Estimates from a network trained on simulations (not first-principles results).

Compound & Space group & Theory & Degree of transport spin polarisation [%] \\
\hline
HfMoTc & Cmcm & ML-r2SCAN & -5 \\
Ba2CaCu2MoO8 & P4/mmm & ML-r2SCAN+U & 15 \\
Yb3FeS2O4 & P-3m1 & ML-r2SCAN & 9 \\
Y5V3S & P6_3/mcm & ML-r2SCAN & -9 \\
Y2Co5B4 & Fmmm & ML-r2SCAN & 17 \\
V3AgPt2Zn2Al & Amm2 & ML-r2SCAN & -1 \\
EuY3Ir & Pm-3m & ML-r2SCAN & -18 \\
CdIrCl6 & C2 & ML-r2SCAN+rVV10 & -98 \\
Sr3CrV2O9 & P-3m1 & ML-r2SCAN+U & -100 \\
Ca4Ir & Fdd2 & ML-r2SCAN & -4 \\
Sr16CuAgGe4 & C2/m & ML-r2SCAN & 8 \\
NiPtSn4 & C2/m & ML-r2SCAN & 20 \\
Zr3TaCr8 & R3m & ML-r2SCAN & -5 \\
Nb4Ni15Ge & P4/mmm & ML-r2SCAN & 20 \\
Ba12Al2Cr15Au7 & I-42m & ML-r2SCAN & 3 \\
Ru2Be2Al & Immm & ML-r2SCAN & 0 \\